Output of a DFT surrogate for materials that may not exist (not simulated directly).

Compound & Symmetry & Case & Method & WF [eV] \\
\hline
AuHg & Pm-3m & (100) surface & ML-r2SCAN & 4.56 \\
Si3Al2N2 (0001) & P-3m1 & - & ML-r2SCAN & 4.11 \\